Predictions of a model fitted to DFT (not simulated directly)

ML-r²SCAN predicts that Mo3OsAl2 (No. 7) has a magnetic moment per atom of 0.00 μB per atom.
ML-r²SCAN gives Ca2UBi2O8 (Ima2) a zero-point energy (ZPE) of 53 meV/atom.